According to ML-r²SCAN, orthorhombic Ba3Ru2Sn7 (space group Cmmm) has a least unscreened plasma energy over polarisations of 1.8 eV.

At the ML-r²SCAN level, V2FePt (space group P4/mmm) shows a least unscreened plasma energy over polarisations of 4.1 eV.

At the ML-r²SCAN level, ScMn3Zn9Bi2Pd9 (space group R-3m) shows a least unscreened plasma energy over polarisations of 2.9 eV.

According to ML-r²SCAN, monoclinic Fe5Co4Si (space group C2/m) has a least unscreened plasma energy over polarisations of 4.8 eV.

According to ML-r²SCAN, orthorhombic Ba5PdAg2O (space group Cmc21) has a least unscreened plasma energy over polarisations of 1.3 eV.

At the ML-r2SCAN+rVV10 level, Ca2ScHfAs4 (space group P2/m) shows a least unscreened plasma energy over polarisations of 2.4 eV.

At the ML-r²SCAN level, rhombohedral In2W3N4 (space group R-3m) shows a least unscreened plasma energy over polarisations of 1.9 eV.

According to ML-r²SCAN, orthorhombic ZrSc5Nb3 (space group Pmm2) has a least unscreened plasma energy over polarisations of 1.9 eV.